Machine-learning estimates, not calculations

Q: What does surrogate r2SCAN give for diffusing As interstitials in charge state 0 in HfO2 (polar orthorhombic)?
A: The migration barrier is 0.97 eV.

Task: estimate the surrogate r2SCAN result for Ta migration by the vacancy mechanism in In2O3 (Ia-3) (bixbyite, on In's site, paired with a vacancy of In, charge -1).
Answer: activation energy for migration 3.05 eV

Q: What does ML-HSE06 give for lanthanum substituting for aluminum next to an extra, interstitial nitrogen atom in wurtzite AlN (remark: shallow levels aren't counted)?
A: The distance of the 0/-1 level below the conduction band is 2.92 eV.

Q: What does ML-HSE06 give for a complex of substitutional potassium on the tin sublattice and a phosphorus atom occupying an oxygen site in litharge-type SnO (remark: shallow levels aren't counted)?
A: The ε(-1/-2) measured down from the conduction band edge is 0.03 eV.